# Properties predicted by machine learning for possibly hypothetical materials

With ML-DFT-r2SCAN, we obtain for a dilute Tl solute in Pd in Fm-3m a solution energy relative to the elemental solute of -0.91 eV.
Calculations on a dilute Ba solute in Bi in R-3m with ML-r2SCAN+rVV10 yield a solution energy relative to the elemental solute of -1.31 eV.